None of the values below was calculated or measured; each is a machine-learned estimate of what the named method would yield. Some random noise has been added.

Our ML-predicted r²SCAN estimate of the film-substrate work of separation (including relaxation, with the impurity remaining on the surface where it is more stable) for NiSi2(110) covered first with 9.8 atoms of aluminum per square nanometre and then with NiAl(110) (remark: not checked against measurements) is 1.9 J/m2.
This section concerns the interface between Na(110) and TaB(111) containing hydrogen at an areal density of 11.5 nm^-2 (remark: not checked against measurements), whose relaxed separation work (lower of the values for leaving the impurity on the film or on the substrate) in ML-predicted r²SCAN is 1.3 J/m2.
Our ML-predicted r²SCAN estimate of the work of separation (relaxed, with the impurity staying on whichever surface gives the lower energy) for the Ag(111)/baddeleyite-structured HfO2(001) interface with 6.3 atoms of boron per square nanometre (remark: not checked against measurements) is about 0.55 J/m2.
Here the interfacial work of separation (both surfaces relaxed, impurity retained by the one that binds it more strongly) for the Pt(001)/WO3(010) junction incorporating phosphorus at 0.38 monolayer coverage (remark: not checked against measurements) is given by ML-predicted r²SCAN as 0.2 J/m2.
Entry for Cu(111) on LiNbO3(11-20) with 7.3 chromium atoms per square nanometre trapped beneath the film (remark: this method failed a lab check: a work of adhesion's change between two substrates): ML-predicted r2SCAN+rVV10 work of adhesion (energy per area to part the interface into relaxed surfaces, leaving the impurity where the energy is lower) = 1.5 J/m2.
According to ML-predicted r²SCAN, the interfacial work of separation (both surfaces relaxed, impurity retained by the one that binds it more strongly) for the Ag(001)/Si-terminated V3Si(111) interface after the addition of 1 ML of carbon (remark: not checked against measurements) equals about 1.29 J/m2.
Going by ML-predicted r²SCAN, the relaxed work of adhesion for corundum-structured Al2O3(11-20) coated with Ni(111), with 9.8 carbon atoms per square nanometre at the boundary (remark: not checked against measurements) should be 0.47 J/m2.
The ML-predicted r2SCAN+rVV10 relaxed work of separation (cost per unit area of detaching the film, with the impurity on the more favourable face) for Sb(0001) on GaN(11-20) with a sheet density of 7.0e14 sulfur atoms per cm² between them (remark: this method failed its lab check) is 0.4 J/m2.
For a system consisting of the Cu(111)/MoO2(-101) interface after the addition of 4.9 atoms of zirconium per square nanometre (remark: not checked against measurements), the ML-predicted r²SCAN relaxed separation work is about 1.1 J/m2.
For Ag(111)/OsO2(101) with 7.2e14 nitrogen atoms per square centimetre between film and substrate (remark: not checked against measurements), the ML-predicted r²SCAN relaxed work of separation is about 0.5 J/m2.
As for Cr(110)/NbN(001) with an amount of nitrogen equivalent to 0.40 ML between film and substrate (remark: not checked against measurements), the relaxed work of adhesion with ML-predicted r²SCAN comes out at 2.4 J/m2.
The value we adopt for the ML-predicted r2SCAN+rVV10 relaxed separation energy per unit area of Ti(0001) on Ga-terminated Ti2GaC(0001) with sulfur impurities at 1.1e15 cm⁻² between them (remark: this method has passed no lab check, and failed one on pairs that react) is 0.9 J/m2.
Turning to Pb(001) in contact with RhSi(110) across an interface containing a sheet density of 7.0e14 chlorine atoms per cm² (remark: not checked against measurements), the ML-predicted r²SCAN relaxed work of separation amounts to about 0.2 J/m2.
Our ML-predicted r2SCAN+rVV10 estimate of the separation energy per unit area (after relaxation, impurity kept on the side that minimizes the energy) for a film of Al(001) on β-gallia-structured Ga2O3(010) with fluorine at 4.4 atoms per nm² at the interface (remark: this method failed a lab check: a work of adhesion's change between two substrates) is about 2.30 J/m2.
